# A fitted model's guesses for real and hypothetical materials (not calculations)

Calculations on a-(GeO2)0.79(HfO2)0.15(WO3)0.06 with ML-r2SCAN+rVV10 (remark: a learned potential made the glass) yield a Young's modulus of 50.8 GPa.

With ML-r2SCAN+rVV10, we obtain for amorphous Ge6Sb4Te90 (remark: a learned potential made the glass) a Young's modulus of 19.4 GPa.

With ML-r2SCAN+rVV10, we obtain for Fe metallic glass (2.834 g/cm3) (remark: a learned potential made the glass) a Young's modulus of 260 GPa.

With ML-r2SCAN+rVV10, we obtain for amorphous Fe64La20B16 oxynitride with 11% N (remark: a learned potential made the glass) a Young's modulus of 83 GPa.